Estimates for ideal, clean interfaces

According to estimated r²SCAN+rVV10, a Fm-3m PtSn2 (110)/R32 Ni3S2 (01-12) junction has a work of separation of 1.9 J/m².
According to estimated r²SCAN+rVV10, P63/mmc AgCoO2(10-10) on I4/mmm Sr4P2O(110) has a work of separation of 1 J/m².
According to estimated r²SCAN+rVV10, a P-3m1 HfTe2 (0001)/Pm-3n V3Si (100) junction has a work of separation of 1.5 J/m².
At the estimated r²SCAN+rVV10 level, a Pm-3m TaIr3 (110)/F-43m InSb (110) junction (remark: this method failed a lab check: work of separation) shows a work of separation of 3.1 J/m².